crystal & space group & system & method & remark & result \\
\hline
Zr & P6$_{3}$/mmc & isolated Pt solute atom & ML-r²SCAN & - & solution energy E$_{sol}$ (elemental solute reference) -1.3 eV \\
NbCrN on GaN(10-10) & - & - & ML-r2SCAN with HSE06 band edges & this method failed a lab check & electron Schottky barrier 0.8 eV \\
AuInHfO5 & P21/c & - & ML-r²SCAN & - & high-frequency dielectric constant ε$_{∞}$ 5.0 \\
Ti$_{0.53}$Si$_{0.47}$O$_{2}$ glass & - & - & ML-HSE06 & a learned potential made the glass & estimated energy gap including band tails 4.4 eV \\
H-doped Ag at 700 K & - & - & ML-r²SCAN & - & Gibbs free energy of grain boundary segregation 0.0 eV \\
CaGeO$_{3}$/Sr$_{0.5}$Ca$_{0.5}$Sn$_{0.25}$Ti$_{0.75}$O$_{3}$ heterojunction, coherently strained to (001)-oriented Na$_{0.5}$Ag$_{0.5}$TaO$_{3}$ & - & - & an ML model of a dielectric-dependent hybrid with spin–orbit coupling & this method failed a lab check & conduction band offset of the second layer with respect to the first layer 0.2 eV \\
amorphous Sb21Ge15Se60Pb4 & - & - & ML-r²SCAN & a learned potential made the glass & static relative permittivity ε$_{r}$ 17 \\
C$_{6}$H$_{13}$Cl$_{2}$NO & P$\bar{1}$ & N diffusion via vacancies, ion charge: 2, path: the easiest & ML-r2SCAN on a learned potential's paths & - & migration energy 1.2 eV \\
AgCuZn2Se4 & I-4 & (123) surface & ML-r²SCAN & - & surface energy σ 0.4 J m⁻² \\
Sr$_{4}$W$_{3}$S$_{7}$ & C222 & - & ML-HSE06 & - & estimated VBM–CBM gap 1.5 eV \\
Bi$_{2}$SiO$_{5}$ & C2/c & (010) surface & ML-r2SCAN+U & - & surface energy σ 0.5 J m⁻² \\
Fm-3m Mg2Ge(110) on Fd-3m La2Zr2O7(110) & - & - & ML-r2SCAN+rVV10 & this method failed a lab check & separation work 0.8 J m⁻² \\
C6H4LiNO3 & C2/c & interstitial Ni & an ML model of the study of a defect (r2SCAN+rVV10, against HSE06's band edges) & further charges may be stable & formation energy of the defect with the Fermi level at mid-gap, under growth conditions that favour it 2.4 eV \\
F-43m AlAs(110) on Pn-3m SiC2N4(110) & - & - & ML-r2SCAN+rVV10 & this method failed a lab check & separation work 0.6 J m⁻² \\
Zr$_{0.76}$La$_{0.24}$O$_{1.88}$ glass & - & - & ML-r²SCAN & a learned potential made the glass & static relative permittivity ε$_{r}$ 24 \\
Sr2YBiO6 & P21/c & O migration by the vacancy mechanism, charge: -2, path: the easiest & ML-HSE06 on a learned potential's paths & - & migration energy 0.8 eV \\
Zn$_{0.42}$Zr$_{0.39}$Ge$_{0.19}$O$_{1.58}$ glass & - & - & ML-r2SCAN+rVV10 & a learned potential made the glass & mass density (ρ) 5.3 g/cm³ \\
Pm$\bar{3}$n Mo$_{3}$Si(100)/R$\bar{3}$m PtCoO$_{2}$(01$\bar{1}$2) stack & - & - & ML-r2SCAN+rVV10 & this method failed a lab check & separation work 3.2 J m⁻² \\
Ba$_{3}$CaSi$_{2}$ & Ibam & substitutional Al on the Si site (Al$_{\mathrm{Si}}$) & ML-HSE06 & further charges may be stable & (0/+) donor level above the valence band 0.1 eV \\
K3LaCe2Se6 & C2/m & - & ML-HSE06 & - & estimated VBM–CBM gap 3.1 eV \\
NaInO$_{2}$ & R$\bar{3}$m & neutral O vacancy (V$_{\mathrm{O}}$), O-rich & ML-r²SCAN & - & formation energy 4.8 eV \\
largely disordered Au$_{3}$Ca/amorphous HfO$_{2}$ interface & - & - & ML-r²SCAN & a learned potential made the glass & unrelaxed work of separation 2.1 J m⁻² \\
YSc$_{3}$C$_{3}$ & P$\bar{6}$ & substitutional Al on the C site (Al$_{\mathrm{C}}$), in the growth that favours it most & ML-r2SCAN with HSE06 band edges & further charges may be stable & energy of defect formation with the Fermi level at the gap centre 3.5 eV \\
VOF3 & P21/c & interstitial H & ML-DD-RSH-CAM & further charges may be stable & (0/+) donor level above the valence band 4.3 eV \\